Estimates from a network trained on simulations for real and hypothetical materials (not first-principles results).

Calculations on the SiGe (90.625% Ge)–AlGaAs (6.25% Al) heterointerface, pseudomorphic on Si₀.₇₅Ge₀.₂₅(001) with ML-HSE06 + SOC (remark: this method failed a lab check) yield a conduction band step from Si₀.₀₉₃₇₅Ge₀.₉₀₆₂₅ to Al₀.₀₆₂₅Ga₀.₉₃₇₅As of 0.0 eV.
With ML-HSE06 + SOC, we obtain for the GaAsSb (87.5% Sb)–InGaSb (87.5% In) heterointerface, pseudomorphic on InP₀.₆₈₇₅Sb₀.₃₁₂₅(001) (remark: this method failed a lab check) a conduction band step from GaAs₀.₁₂₅Sb₀.₈₇₅ to In₀.₈₇₅Ga₀.₁₂₅Sb of 0.0 eV.
With ML-HSE06 + SOC, we obtain for In0.625Al0.375As/InAs0.5Sb0.5 on In0.6875Al0.3125As(001) (remark: this method failed a lab check) a conduction band step from In₀.₆₂₅Al₀.₃₇₅As to InAs₀.₅Sb₀.₅ of -0.2 eV.
Calculations on the AlSb–MgS heterointerface, pseudomorphic on Hg₀.₃₇₅Cd₀.₆₂₅Se(001) with ML-HSE06 + SOC (remark: this method failed a lab check) yield a conduction band step from AlSb to MgS of -0.3 eV.
With ML-HSE06 + SOC, we obtain for AlN/In0.0625Al0.8125Ga0.125N on ZnO(0001) (remark: this method failed a lab check) a conduction band step from AlN to In₀.₀₆₂₅Al₀.₈₁₂₅Ga₀.₁₂₅N of -0.6 eV.
With ML-HSE06 + SOC, we obtain for the CdS–AlAsSb (87.5% Sb) heterointerface, pseudomorphic on In₀.₈₇₅Al₀.₁₂₅As(001) (remark: this method failed a lab check) a conduction band step from CdS to AlAs₀.₁₂₅Sb₀.₈₇₅ of 1.1 eV.
With ML-HSE06 + SOC, we obtain for InAs0.1875P0.8125/In0.8125Al0.1875As0.8125Sb0.1875 on GaSb(001) (remark: this method failed a lab check) a conduction band step from InAs₀.₁₈₇₅P₀.₈₁₂₅ to In₀.₈₁₂₅Al₀.₁₈₇₅As₀.₈₁₂₅Sb₀.₁₈₇₅ of -0.1 eV.
With ML-HSE06 + SOC, we obtain for the In₀.₅Ga₀.₅As₀.₉₃₇₅Sb₀.₀₆₂₅–InAlP (31.25% In) heterointerface, pseudomorphic on Si(110) (remark: this method failed a lab check) a conduction band step from In₀.₅Ga₀.₅As₀.₉₃₇₅Sb₀.₀₆₂₅ to In₀.₃₁₂₅Al₀.₆₈₇₅P of 0.3 eV.
With ML-HSE06 + SOC, we obtain for the C₀.₀₉₃₇₅Ge₀.₈₁₂₅Sn₀.₀₉₃₇₅–SiGe (28.125% Ge) heterointerface, pseudomorphic on Si₀.₉₆₈₇₅Sn₀.₀₃₁₂₅(001) (remark: this method failed a lab check) a conduction band step from C₀.₀₉₃₇₅Ge₀.₈₁₂₅Sn₀.₀₉₃₇₅ to Si₀.₇₁₈₇₅Ge₀.₂₈₁₂₅ of -0.2 eV.
Calculations on GaAs/In0.375Al0.625As0.25P0.75 on InP(001) with ML-HSE06 + SOC (remark: this method failed a lab check) yield a conduction band step from GaAs to In₀.₃₇₅Al₀.₆₂₅As₀.₂₅P₀.₇₅ of 0.4 eV.
With ML-HSE06 + SOC, we obtain for Zn0.6875Cd0.3125Se/In0.25Ga0.75As on InP(001) (remark: this method failed a lab check) a conduction band step from Zn₀.₆₈₇₅Cd₀.₃₁₂₅Se to In₀.₂₅Ga₀.₇₅As of -0.3 eV.
With ML-HSE06 + SOC, we obtain for the SiGe (40.625% Ge)–SiGe (50% Ge) heterointerface, pseudomorphic on Si₀.₈₇₅Ge₀.₁₂₅(001) (remark: this method failed a lab check) a conduction band step from Si₀.₅₉₃₇₅Ge₀.₄₀₆₂₅ to Si₀.₅Ge₀.₅ of 0.0 eV.
Calculations on the Al₀.₅₆₂₅Ga₀.₄₃₇₅As₀.₀₆₂₅Sb₀.₉₃₇₅–HgCdSe (25% Hg) heterointerface, pseudomorphic on In₀.₃Ga₀.₇As(110) with ML-HSE06 + SOC (remark: this method failed a lab check) yield a conduction band step from Al₀.₅₆₂₅Ga₀.₄₃₇₅As₀.₀₆₂₅Sb₀.₉₃₇₅ to Hg₀.₂₅Cd₀.₇₅Se of -0.9 eV.
With ML-HSE06 + SOC, we obtain for the InAs–InGaSb (37.5% In) heterointerface, pseudomorphic on AlAs₀.₂₅Sb₀.₇₅(001) (remark: this method failed a lab check) a conduction band step from InAs to In₀.₃₇₅Ga₀.₆₂₅Sb of 0.8 eV.
With ML-HSE06 + SOC, we obtain for GaAs0.4375Sb0.5625/AlP on Si(001) (remark: this method failed a lab check) a conduction band step from GaAs₀.₄₃₇₅Sb₀.₅₆₂₅ to AlP of -0.4 eV.
With ML-HSE06 + SOC, we obtain for the In₀.₂₅Al₀.₀₆₂₅Ga₀.₆₈₇₅Sb–InGaSb (31.25% In) heterointerface, pseudomorphic on In₀.₂₅Al₀.₇₅Sb(001) (remark: this method failed a lab check) a conduction band step from In₀.₂₅Al₀.₀₆₂₅Ga₀.₆₈₇₅Sb to In₀.₃₁₂₅Ga₀.₆₈₇₅Sb of -0.1 eV.